* triclinic NiAsF$_{5}$ [P-1, No. 2]: ML-r2SCAN+U shifted to the HSE06 gap ideal PCE at 0.5 μm absorber thickness (direct transitions only) 0.0 %
* hexagonal CsSmS$_{2}$ [P6$_{3}$/mmc, No. 194]: ML-r2SCAN+rVV10 shifted to the HSE06 gap ideal PCE at 0.5 μm absorber thickness (direct transitions only) 0.7 %